ML estimates (not calculations).

With ML-DFT (r2SCAN), we obtain for Rh5CuZn4 in P4/mmm a ΔHf of -0.31 eV/atom.